Neural-network predictions for possibly hypothetical materials (not simulated directly):

ML-TASK run on Ag2ZnGeTe4 (P-43n) finished: estimated band gap = 0.47 eV